Predictions of a model fitted to DFT for possibly hypothetical materials.

triclinic V3Cd2FeTeO11 (P-1) by ML-r2SCAN+U → elastic constant (C44) 33.6 GPa